Estimates, from a fitted model

# ML-estimated hardness [GPa]; ML-estimated linear thermal expansion coefficient [ppm/°C]; ML-estimated bulk modulus [GPa]; ML-estimated Debye temperature θ_D [K]
Ni7 Ti3 is 5.4 11.5 179 440
Fe2 S1 is 4.8 15.2 115 370
V₅P₀.₆Li₀.₄Ge₂ is 9 10.7 163 480
H2Te is 1.0 23.1 8.0 140
Cu1 Ga1 Se3 Sr1 is 2.3 14.5 46.5 230
Ag1 Al4 is 2.1 19.2 85 370
Sb2 Si1 Zn1 is 5.6 6.6 59 280
Mg23 Pt1 Y6 is 2.3 18.5 46.4 310